# Predictions of a model fitted to DFT for known or invented materials (not simulated directly)

Calculations on the In(Cd) defect in CdZnGe2P4 (I-4) with ML-r2SCAN with HSE06 band edges (remark: further charges may be stable) yield a (0/+) CTL above the VBM of 1.81 eV.
Calculations on Au3Ag3Ga2 (R3) with ML-r2SCAN yield a predicted E_gap of 0.00 eV.
Calculations on Sr2Ca4Sn3O12 (P4/m) with ML-HSE06 yield a predicted E_gap of 4.24 eV.
Calculations on hexagonal MoSe2(0001) on top of trigonal CaMg2As2(10-11) with ML-r2SCAN+rVV10 with HSE06 band edges yield a valence band lineup (film measured from the substrate) of -0.99 eV.
Calculations on Be2Ti3N4 (R-3m) with ML-r2SCAN yield a predicted E_gap of 0.00 eV.
Calculations on the (010) surface of CoOF (Cm) (from the bulk band edges) with ML-HSE06 yield an IP of 8.45 eV.
With ML-r2SCAN, we obtain for Li3VSe2S2 (P-43m) a bulk elastic modulus of 16.8 GPa.
Calculations on cubic BaO(100) covered by rutile-type IrO2(100) with ML-r2SCAN+rVV10 (remark: this method failed a lab check) yield an ideal work of separation (W_sep) of 0.94 J/m2.
Calculations on the (201) LaOsSr3 surface (Pnma) with ML-r2SCAN yield a surface energy per unit area of 0.46 J/m2.
Calculations on Ti2Si6GeN6O9 (Cmcm) with ML-r2SCAN yield a rigidity modulus of 80 GPa.
Calculations on the (10-10) NiAs surface (P6_3/mmc) with ML-r2SCAN+rVV10 yield a WF of 5.01 eV.
Calculations on a (001)-oriented surface of Ba4MgCu2O6(CO3) (Amm2) with ML-r2SCAN+U+rVV10 yield an IP of 2.95 eV.
Calculations on the (100) Cd3GeO5 surface (P4_2/mcm) with ML-r2SCAN yield a surface energy per unit area of 0.94 J/m2.
With ML-HSE06, we obtain for Rh2IrSi2 (P4/mbm) a predicted E_gap of 0.00 eV.
With ML-r2SCAN, we obtain for Y3Sb6Rh14W3 (P6_3/mmc) a predicted E_gap of 0.00 eV.
With ML-r2SCAN, we obtain for TlPdAs2 (R-3m) a rigidity modulus of 20.3 GPa.
With ML-r2SCAN+rVV10, we obtain for single-layer HfSe2/Ni(111) an unrelaxed work of adhesion of 1.13 J/m2.
With ML-HSE06, we obtain for the Cl(F) defect in C32H28F6N8O4Zn (P-1) (remark: further charges may be stable) a (−/0) CTL above the VBM of 4.47 eV.
With ML-r2SCAN+rVV10 with HSE06 band edges, we obtain for single-layer GeS/TaS2 (remark: this method failed a lab check) an electron Schottky barrier of 2.23 eV.
With ML-r2SCAN+rVV10, we obtain for Fm-3m AgBr(100) on R-3c TeO3(0001), fit 2 (remark: this method failed a lab check) an ideal work of separation (W_sep) of 1.13 J/m2.
Calculations on the interface of Zn0.0625Cd0.9375Te with Hg0.3125Mg0.6875Se0.3125Te0.6875, coherently strained to (110)-oriented InSb with ML-HSE06+SOC (remark: this method failed a lab check) yield a valence band lineup (first layer measured from the second layer) of 0.31 eV.
Calculations on K3NbV2Ag6S12 (C2/c) (temperature: 300) with ML-r2SCAN yield an isotopically pure average lattice thermal conductivity at 300 K (r2SCAN, BTE) of 0.311 W/m·K.
Calculations on ScGaAs2 (Pmc2_1) with ML-r2SCANh (remark: without LO-TO splitting) yield a top zone-centre optical mode of 294 cm^-1.
Calculations on amorphous Fe47Ge22Mg21Sn10 oxide with ML-r2SCAN (remark: a learned potential made the glass) yield an ε(0) of 11.9.